Estimates, from a fitted model

# ML-estimated formation enthalpy [eV per atom]; ML-estimated Debye temperature [K]; ML-estimated highest phonon frequency [cm⁻¹]; ML-estimated bulk modulus K [GPa]; ML-estimated shear modulus [GPa]
Na2Ta2TiF16: -3.4 244 756 21.4 14.3
AsCrO4: -1.8 542 944 93 69
gadolinium lead chloride Gd3PbCl13: -2.2 185 285 30.4 11.3
Ru-Bi compound RuBi3: 0.01 135 179 61 22.6
Er-Ga-Ag compound ErGaAg2: -0.44 210 168 88 28.2
CsBrF2O2: -1.2 155 758 12.9 6.6
samarium nickel cobalt oxide SmNi0.06Co0.94O2.982: -2.6 461 665 184 87
Li0.1Na0.9H: -0.30 504 721 21.2 17.7
scandium antimonide ScSb4: -0.41 219 204 53 26.7
Co3GeS4O16: -1.6 462 1266 62 37.4
tetragonal GdIO (P4/nmm, tetragonal): -3.0 201 483 37.8 23.7
bismuth molybdenum selenide Bi2MoSe6: -0.35 160 286 34.2 16.1
calcium tungsten nitride Ca3WN4: -1.2 389 938 85 42.8
NiCo2Au: 0.06 309 252 180 61
monoclinic MgH4SO6 (C2/c, monoclinic): -1.7 473 3428 39.4 22.6
iron magnesium oxide Fe2.831Mg0.149O4: -1.8 549 655 188 64
barium niobium platinum fluoride BaNbPtF11: -2.8 206 731 24.1 12.5
lithium iridium fluoride Li2IrF6: -2.4 335 645 47.2 25.7
Mn-Ga-Pd compound MnGaPd2: -0.58 247 205 138 36.0
monoclinic niobium cobalt nickel oxide Nb2CoNiO7 (C2, monoclinic): -2.3 471 836 162 64
rubidium indium oxide RbInO2: -1.8 358 493 97 48.6
Na-Tl compound Na3Tl: -0.11 152 167 14.8 5.8
ZnSb2(H4O3)6: -1.1 374 3210 29.7 14.6
GeRu2: -0.12 360 294 236 84
HoBrO: -3.3 234 517 46.6 28.4
lanthanum silicide LaSi66: -0.03 577 517 93 56
AgH2NO3: -0.41 207 2679 21.0 7.2
Tm2FeSiO6: -3.3 462 871 172 74
tetragonal niobium telluride NbTe (I4_1md, tetragonal): -0.41 277 239 107 57
Ga3Ni: -0.31 350 279 102 53
orthorhombic Ag8SiO6 (Pna2_1, orthorhombic): -0.73 187 810 81 15.4
strontium tantalum molybdenum oxide Sr4Ta2MoO12: -3.1 392 935 110 60